All results below come from a machine-learned surrogate that estimates what the named method would give; none is a calculation or measurement. Some random noise has been added.

The ML-estimated r²SCAN result for the interfacial segregation energy of the Au_i defect at the interface that SiGe(100) forms with Yb3Ge5 (remark: an idealized interface) is -3.64 eV.
The short answer is that the ML-estimated r²SCAN interface segregation energy (referenced to the dopant inside the semiconductor, negative if the best interface site attracts it) for FeB4 on SiGe(100) with an extra Cr atom between lattice sites at the interface (remark: an idealized interface) is about -1.2 eV.
Going by ML-estimated r²SCAN, the energy of segregation (dopant at the optimal interface site minus dopant in the semiconductor) for an interstitial Hf atom at the interface that SiGe(110) forms with Ru (remark: an idealized interface) should be -4.1 eV.
Entry for an interstitial Al atom located at the SiGe3(001)/ZrN0.19O1.71 boundary (remark: an idealized interface; a learned potential made the glass): ML-estimated r²SCAN interfacial segregation energy = about -5.0 eV.
For one Ni atom in an interstitial position at the boundary between SiGe(100) and a film of LaSi2 (ThSi2 type) (remark: an idealized interface), ML-estimated r²SCAN gives the minimum segregation energy (interface minus semiconductor interior, at the most favourable site) as -1.9 eV.
For the segregation energy per atom (most stable interface position minus a position inside the semiconductor) of the TiPt3/Si(100) heterointerface hosting substitutional In (remark: an idealized interface), ML-estimated r²SCAN yields about -1.1 eV.
For reference, the ML-estimated r²SCAN interface segregation energy (referenced to the dopant inside the semiconductor, negative if the best interface site attracts it) for the Mg_Si substitutional defect where Er meets Si(110) (remark: an idealized interface) is -4.4 eV.
